Within ML-r2SCAN+rVV10, the (001) surface of BeNaAs (space group P4/nmm, no. 129) is found to have a surface energy of 0.40 J/m².